Compound, Symmetry, Case, Theory, Remark, Result
BL Nb2Te, -, -, ML-r²SCAN+rVV10, this method failed a lab check, work of separation 0.520 J/m²
crystalline Ti3AlN4 deposited on a-HfO2, -, -, ML-r2SCAN, a learned potential made the glass; this method failed a lab check, effective work function 3.61 eV
Ni3MgMn2, P4/mmm, -, ML-r2SCAN, -, formation energy -0.24 eV/atom
Mg2FeRuO6, R3, -, ML-r²SCAN+U, -, hole mass 3.7 m_e
interface of In0.25Ga0.75P0.9375Sb0.0625 with ZnMgS (Zn content 25%) on a (001) In0.3125Al0.6875P substrate, -, -, ML-HSE06 with spin–orbit coupling, this method failed a lab check, electron barrier from the first layer into the second 0.15 eV
a-Zr0.8Y0.2O1.38N0.35 on top of 1L-MoS2, -, -, ML-r²SCAN with hybrid band edges, a learned potential made the glass; this method failed a lab check, electron barrier 2.08 eV
Zn3GaAl, P63mc, "neutral Zn vacancy, Zn-rich", ML-r2SCAN, -, formation energy -0.13 eV
glassy 41TiO2-36HfO2-23ZrO2 (mol%), -, -, ML-r²SCAN with HSE06's shift, a learned potential made the glass; this method failed a lab check, predicted Tauc gap 4.26 eV
Ni, Fm-3m, isolated As solute atom, ML-r2SCAN, -, heat of solution from its element -0.35 eV
glassy 62.4HfO2-25.4ZrO2-5.8P2O5-6.3SiO2 (mol%), -, -, ML-r²SCAN+rVV10, a learned potential made the glass, formation energy -3.52 eV/atom
O11H21AuCl4N2, Cmc2_1, -, ML-r²SCAN+rVV10, -, mean electron effective mass 3.4 m_e
ordered Cs1.5Na1.5SbO4, Cm, -, ML-r2SCAN, -, hole mass 13.8 m_e
amorphous Sb56Lu23Ta21 oxide, -, -, ML-r²SCAN+rVV10, a learned potential made the glass, density 6.98 g/cm³
SrTa4O8(110), Pmm2, -, ML-r2SCAN, -, work function 3.31 eV
MgLa on ZnO(0001), -, -, ML-r2SCAN, -, interface energy -6.97 J/m²
SrSn2, P-3m1, -, ML-r2SCAN, without LO-TO splitting, highest zone-center phonon frequency 157 cm-1
CdZnSiSe4, I-4, -, ML-DD-RSH-CAM with spin-orbit coupling, -, predicted band gap 3.20 eV
PdHf2O6, Pc, -, ML-HSEsol, -, predicted band gap 2.72 eV
interface of β-(Al0.75Ga0.25)2O3 with β-Al0.25In0.5Ga1.25O3 on a (010) β-Ga2O3 substrate, -, -, an ML model of a dielectric-dependent hybrid with spin–orbit coupling, this method failed a lab check, electron barrier from the first layer into the second -1.77 eV
Ba5Ta2O9(O2), Cmcm, -, ML-r²SCAN+U, -, formation energy -3.08 eV/atom
interface between Ti(0001) and X1 oxyorthosilicate-type La2SiO5(−101), -, -, ML-r²SCAN+rVV10, this method failed a lab check, work of separation 1.86 J/m²
AgCuTiSe3, P2_1/m, Ru_Cu, ML-HSE06, further charges may be stable, transition level above valence band (+1/0) 0.38 eV
Cs3K6Na3Te2Se4, Cmcm, -, ML-r²SCAN+rVV10, -, predicted band gap 2.33 eV
SrZrO3/K0.5Na0.5Ta0.5Nb0.5O3 on Ba0.5Sr0.5Zr0.5Ti0.5O3(001), -, -, an ML model of a dielectric-dependent hybrid with spin–orbit coupling, this method failed a lab check, electron barrier from the first layer into the second -2.10 eV